These calculated values have been blurred a little, so none is exact

[approximate HSE06] bixbyite Y2O3, N_O substitutional defect next to a single O vacancy: thermodynamic -1/-2 level above the valence band = 5.77 eV